Estimated by a model fitted to DFT

We ran ML-estimated HSE06 on a nearest-neighbor pair of Sr replacing an In atom and Si at an In site in bixbyite In2O3 and found that its binding energy (positive if they attract) (Si_In(+1) + Sr_In(+1) → Si_In–Sr_In(+2)) is 0.82 eV.

We ran surrogate HSE06 on the Li_Hf-Y_Hf complex in Hf0.5Zr0.5O2 in hafnia's polar orthorhombic form, with Hf and Zr in alternate (001) planes and found that its fixed-charge binding energy for Li_Hf(-3) + Y_Hf(-1) → Li_Hf–Y_Hf(-4) is -0.36 eV.